Surrogate-model predictions for real and hypothetical materials (not first-principles results).

ML-PBEsol with spin–orbit coupling run on Ac-Pb compound Ac3Pb4 [Cmcm] finished: ρ(300 K) = 125 μΩ-cm
ML-r2SCAN run on CaPd3Zn2 [P6/mmm] finished: ρ(300 K) = 9.2 μΩ-cm